According to ML-DFT (r2SCAN), iridium dissolved at low concentration in body-centered cubic niobium has a ΔH_sol (elemental solute reference) of -1.84 eV.

According to ML-DFT (r2SCAN), GaSm3Te6 in Cmc2_1, no. 36 (remark: 4f levels left out) has a predicted energy gap of 1.07 eV.

According to ML-DFT (r2SCAN), Ni16GaZn3Al12 in P4/mmm, no. 123 has a modulus of elasticity in shear of 70 GPa.

At the ML-DFT (r2SCAN) level, Ga3Ir on amorphous ZrO2 (remark: a learned potential made the glass) shows a rigid work of separation of 0.99 J m⁻².

According to ML-DFT (r2SCAN), a neutral vacancy on the Ge sublattice in Fe21Ge2B6 in Amm2, no. 38 (in the germanium-rich limit) has an energy of formation of 1.67 eV.

At the ML-DFT (r2SCAN) level, Tl2GaSc4N2 in P-6m2, no. 187 shows a modulus of elasticity in shear of 65 GPa.

At the ML-DFT (r2SCAN) level, TaCoRuGa in F-43m shows a bulk modulus B0 of 229 GPa.

At the ML model of a dielectric-dependent hybrid+SOC level, a SrTiO3/Ag0.5K0.5NbO3 heterostructure on NaNbO3(001) (remark: this method failed a lab check) shows a conduction band offset (K0.5Ag0.5NbO3 relative to SrTiO3) of -0.63 eV.

At the ML-r2SCAN with hybrid band edges level, amorphous Ga2Sn2O7 on GaN (remark: a learned potential made the glass; this method failed a lab check) shows a conduction band discontinuity (barrier for electrons) of -0.77 eV.

According to ML-r2SCAN+rVV10, the (111) surface plane of BiHo3S6 in Ia-3, no. 206 (remark: 4f levels left out) has an ionization potential (IP) of 5.83 eV.

At the ML-DFT (r2SCAN) level, the (112) surface of Ca2SrAs2 in Ibam shows a surface formation energy of 0.68 J m⁻².

At the ML-r2SCAN+rVV10 level, a film of hexagonal Pd2Ge(10-10) on HfO2(100) (Pca2_1) (remark: this method failed a lab check) shows an ideal work of separation of 1.09 J m⁻².

At the ML-HSE06+SOC level, a CdTe0.875Se0.125/Cd0.6875Zn0.3125Te heterostructure on Zn0.4375Cd0.5625Te(110) (remark: this method failed a lab check) shows a conduction band offset (Zn0.3125Cd0.6875Te relative to CdSe0.125Te0.875) of 0.24 eV.

According to ML-r2SCAN+rVV10, glassy Si19As16Te10S55 (remark: a learned potential made the glass) has an energy of formation from the elements of -0.35 eV atom⁻¹.

At the ML-hybrid DFT (HSE06) level, a Ba-on-W antisite in Ba3WO6 (tribarium tungstate) in R-3, no. 148 (remark: further charges may be stable) shows a (−/0) defect level above the top of the valence band of 1.44 eV.

At the ML-DFT (r2SCAN) level, a-Co84Y7P9 (remark: a learned potential made the glass; the modulus is about 15% above a fully relaxed glass's) shows an E-modulus of 137 GPa.

According to ML-DFT (r2SCAN), the (103) surface of Pt2CuAl in I4/mmm has an energy of nitrogen adsorption with the regularized-restored SCAN (r²SCAN) functional of 0.64 eV.

At the ML-hybrid DFT (HSE06) level, the (11-20) surface of MgS in R3m (from the bulk band edges) shows an ionization potential (IP) of 7.26 eV.

At the ML-DFT (r2SCAN) level, the Ba3N–a-HfO2 interface, with 2 interfacial O atoms per nm² (remark: a learned potential made the glass) shows a rigid work of separation of 2.60 J m⁻².

According to ML-r2SCAN+rVV10, a film of cubic Al(100) on orthorhombic PtSi(101) (remark: this method failed a lab check) has an ideal work of separation of 2.57 J m⁻².

According to ML-hybrid DFT (HSE06), the (100) surface plane of MgRaPF in P4/nmm, no. 129 (from the bulk band edges) has an ionization potential (IP) of 4.13 eV.

At the ML-DFT (r2SCAN) level, Cu3TiTe2Fe2 in C2, no. 5 shows an ωp of 1.71 eV.

According to ML-RPBE, the (110) surface of Cs2RbSn2F7 in C2/m has a hydrogen adsorption energy calculated with the RPBE functional of 1.25 eV.

At the ML-r2SCAN+rVV10 level, amorphous Au19Se54Te27 (remark: a learned potential made the glass) shows a gravimetric density of 6.05 g cm⁻³.

According to ML-DFT (r2SCAN), Mo2KS3 in Cmcm, no. 63 has a bulk modulus B0 of 35.8 GPa.

According to ML-DD-RSH-CAM, F at the O position in MgSeO3 (magnesium selenite) in Pnma, no. 62 (remark: further charges may be stable) has a (−/0) defect level above the top of the valence band of 4.65 eV.

According to ML-r2SCAN+rVV10, InScMnTe3 in Cmcm, no. 63 (remark: without LO-TO splitting) has a highest phonon wavenumber at q = 0 (without LO–TO splitting) of 237 cm⁻¹.

According to an ML model of the study of a defect (r2SCAN, against HSE06's band edges), Zn on Ga's site in InGa2AlO6 in P2/m (remark: further charges may be stable) has a defect formation energy (DFE) with EF at the center of the band gap, under defect-favoring growth conditions of 1.19 eV.

At the ML-r2SCAN+U level, V2O5 (vanadium pentoxide) in P4/n, no. 85 (remark: without LO-TO splitting) shows a highest phonon wavenumber at q = 0 (without LO–TO splitting) of 1044 cm⁻¹.

According to ML-DFT (r2SCAN), S-doped Al at 750 K has an intergranular segregation free energy of -1.03 eV.

According to ML-DFT (r2SCAN), Be3TiGe2As2P4 in R3, no. 146 (remark: without LO-TO splitting) has a highest phonon wavenumber at q = 0 (without LO–TO splitting) of 566 cm⁻¹.

At the ML-DFT (r2SCAN) level, the (1-10) surface plane of HfC3O8 in P-1, no. 2 shows an ionization potential (IP) of 7.85 eV.